{"formula": "monoclinic KRbLi₂ThTe₄", "sg": "C2/c, No. 15", "xc": "ML-r2SCAN+rVV10", "effective mass of electrons [mₑ]": 0.94}